# Values estimated by a neural network (not calculations)

Calculations on MnIrBi6 [C2/m] with ML-r2SCAN+rVV10 yield a bandgap calculated with spin–orbit coupling (SOC) of 0.00 eV.
Calculations on Ca₃Ni₈Zr [No. 160] with ML-DFT-r2SCAN yield a Debye-averaged speed of sound of 3.07 km s⁻¹.
With ML-DFT-PBEsol, we obtain for Pd₄Sb₄V₅ [No. 87] a magnetization M of 0.001 Bohr magnetons per atom.
Calculations on Cd₁₂Mo₂S₉Se₉ [No. 215] with ML-r2SCAN+rVV10 yield a formation enthalpy with spin-orbit coupling of -0.61 eV atom⁻¹.
With ML-r2SCAN+rVV10 shifted to the HSE06 gap, we obtain for Al₂As₄Ba₂Ca [No. 12] an α_dir(589 nm) of 7.3 per μm.
Calculations on VSi-terminated V₃Si(001) with a Tl(0001) overlayer with ML-r2SCAN+rVV10 (remark: this method failed a lab check) yield a Young's contact angle of 0 °.
Calculations on CaCrH₅ [No. 62] with ML-r2SCAN with spin–orbit coupling yield a bandgap (r2SCAN, SOC included) of 1.04 eV.
With ML-DFT-r2SCAN, we obtain for β-bismuth tantalate (at 300 K) a κ_ph ∥ c of 1.87 W m-1 K-1.
With ML-DFT-r2SCAN, we obtain for AuRbZn₂ [No. 59] a characteristic Debye temperature Θ of 141 K.
Calculations on Ca₂CuGe₄Ni₃Sr₂ [No. 189] with ML-DFT-r2SCAN yield an unscreened intraband plasma energy of 3.75 eV.
Calculations on AgInSe₄Sr₂ [No. 121] with ML-DFT-HSE06 yield a n of 2.44.
Calculations on Co₅NiV₂ [No. 31] with ML-DFT-r2SCAN yield an interband ε_2 at 3 eV of 26.7.
Calculations on AgBa₂CZn [No. 123] with ML-DFT-r2SCAN yield an unscreened intraband plasma energy of 3.62 eV.
Calculations on CaSeSnTe [No. 25] with ML-r2SCAN+rVV10 yield a minimum phonon thermal conductivity of 0.467 W m-1 K-1.
Calculations on La2MgSi3 [Fmmm] with ML-DFT-r2SCAN yield an elastic modulus c66 of 58.0 GPa.
Calculations on Ge₆La₃Mo₂₀ [No. 225] with ML-DFT-r2SCAN yield a mass per unit volume of 9.3 g/cc.
With ML-r2SCAN+rVV10, we obtain for a Fm3̄m Ag(111)/Fm3̄m AgCl(110) junction a minimum interfacial distance of 2.67 Å.
Calculations on BiLa₄Se₁₂Y₃ [No. 4] with ML-DFT-r2SCAN yield a polaronic binding energy of a conduction electron of 47 meV.
With ML-r2SCAN+rVV10, we obtain for Rb4Ru2Br4Cl6O [Pm] a vibrational Helmholtz energy A_vib at 200 K of -4.2 meV per atom.
Calculations on SeTe₃Zn₄ [No. 121] (at 300 K) with ML-r2SCAN+rVV10 yield a 4ph percentage of the scattering rate of heat-carrying modes of 15.8.
Calculations on Ba₂CuMg₂P₃ [No. 194] with ML-DFT-r2SCAN yield an elastic modulus c12 of 33 GPa.
Calculations on Hf4CuAg [P4/mmm] with ML-DFT-r2SCAN yield a lowest unscreened intraband plasma energy over electric-field directions of 2.63 eV.
Calculations on BaGeSb₂ [No. 140] with ML-r2SCAN+rVV10 yield a volume-normalized absorption cross section of a small nanosphere in water (700–1350 nm) of 2.82 μm²/μm³.
Calculations on Hf₂Ni₂SbSn [No. 160] with ML-DFT-r2SCAN yield a largest principal plasma frequency of 3.62 eV.